Compound, Space group, Functional, Debye temperature [K]
ZnAl₄Sb₄Se, R3m, ML-r²SCAN, 290
barium zinc manganese silicide BaZnMnSi₂, I4̄m2, ML-r²SCAN, 361
MgNb2CdSe2S3, C2/c, ML-r2SCAN+rVV10, 334
yttrium selenide YSe₂, P4/nmm, ML-r²SCAN, 296
radium aluminum oxide RaAlO₃, Pmc2₁, ML-r²SCAN, 289
Ba2Na2Y3Sc2BO12, P-1, ML-r²SCAN, 502
La-Mn-Ga-Co compound La₂MnGa₂Co₄, I4mm, ML-r²SCAN, 266
gallium tin selenide GaSnSe₃, Pnma, ML-r2SCAN+rVV10, 181
lanthanum nickel palladium arsenide LaNiPdAs₂, P4/nmm, ML-r²SCAN, 315
Sr3Al4Ga2Si6O24, C2/c, ML-r²SCAN, 621
holmium magnesium germanide HoMgGe, I4/mmm, ML-r²SCAN, 343
Ta-Co-Ni compound TaCoNi₂, P4/mmm, ML-r²SCAN, 463